Machine-learning estimates, not calculations

* Na(110) on a V2C(110) substrate: ML-r2SCAN+rVV10 interface separation energy 1.18 J/m2